Estimates for ideal, clean interfaces

compound	theory	remark	result
Pbcn W2C(101) on Fm-3m Rb2Te(111)	surrogate r2SCAN+rVV10	this method failed a lab check: work of separation	separation work 0.84 J/m^2
Pnma CaH2(100) on P2/c InTaO4(11-1)	surrogate r2SCAN+rVV10	-	separation work 1.75 J/m^2
orthorhombic rubidium trisulfide (010) on a tetragonal Si₃Ge(110) [diamond structure (100)] substrate	surrogate r2SCAN+rVV10	-	separation work 1.42 J/m^2
calcium(111)–Ti-terminated titanium diboride (0001) (aluminium diboride type) interface	surrogate r2SCAN+rVV10	this method has passed no lab check, and failed one on pairs that react	ideal work of separation (W_sep) 2.21 J/m^2
C15 LuIr₂(111) on a hexagonal SrPd₅(112̄1) substrate	surrogate r2SCAN+rVV10	-	separation work 3.57 J/m^2
cubic silver oxide (100) on a tetragonal tin dioxide (110) substrate	surrogate r2SCAN+rVV10	-	separation work 1.42 J/m^2
P63/mmc C(0001) on Cmcm VB(111)	surrogate r2SCAN+rVV10	-	separation work 0.31 J/m^2
orthorhombic copper germanide (001) on a C40 tantalum digermanide (101̄0) substrate	surrogate r2SCAN+rVV10	-	separation work 2.41 J/m^2